These calculated values have been blurred a little, so none is exact

## ZnSe in F-43m, Ti interstitial in charge state +1, zinc-blende, unpaired electrons: 3
approximate HSE06 results
remark: The search reached its limit of time before it had tried every likely hop, so a lower path is likelier than usual; If the spin changes on the way, to 1 unpaired electrons, the barrier in r2SCAN could be as low as 1.28 eV
migration barrier (in all three dimensions): 1.85 eV

## La2O3, Sc_La–V_La pair in the -3 charge state, hexagonal
approximate r2SCAN results
energy barrier for diffusion (excluding formation) (within the (0 0 1) plane): 2.18 eV

## SiC in P63mc, interstitial K atom in the +1 charge state, 4H
approximate r2SCAN results
remark: r2SCAN's barrier changed by -0.42 eV from the smaller supercell to the larger, so it may not be converged in the cell's size; At the highest saddle the closed shell isn't the lowest electronic state
hopping barrier for long-range diffusion (within the (0 0 1) plane): 1.98 eV

## TiC, B_i, rock-salt
approximate r2SCAN results
hopping barrier for long-range diffusion (in all three dimensions): 1.26 eV

## HfSiO4 in I41/amd, migration of interstitial Ni, zircon-type, charge 0
approximate HSE06 results
activation energy for migration (along [0 0 1]): 0.06 eV

## Y2O3, +1 state of Cl on the O site paired with a O vacancy, bixbyite
approximate r2SCAN results
remark: At the highest saddle the closed shell isn't the lowest electronic state; If the spin changes on the way, to 2 unpaired electrons, the barrier in r2SCAN could be as low as 2.29 eV
migration barrier (in all three dimensions): 2.47 eV

## TiO2 in P42/mnm, Cu_i in the +2 charge state, rutile, unpaired electrons: 1
approximate r2SCAN results
energy barrier for diffusion (excluding formation) (along [0 0 1]): 0.4 eV

## MoS2 in P63/mmc, interstitial Au diffusion, bulk 2H, charge +1
approximate r2SCAN results
remark: r2SCAN's barrier changed by -0.11 eV from the smaller supercell to the larger, so it may not be converged in the cell's size
migration barrier (within the (0 0 1) plane): 0.02 eV

## CdTe, interstitial Al atoms [+1], zinc-blende
approximate r2SCAN results
long-range migration barrier (in all three dimensions): 0.21 eV

## CaF2 in Fm-3m, interstitial O diffusion, fluorite-type, charge -2
approximate HSE06 results
remark: In r2SCAN a form with the displaced host atom further from the guest, or the host further rearranged, lies up to 0.1 eV below the lowest compact form
kinetic barrier to long-range diffusion (in all three dimensions): 1.51 eV

## zinc-blende GaSb, diffusing F interstitials, q = -1
approximate HSE06 results
energy barrier for diffusion (excluding formation) (in all three dimensions): 0.67 eV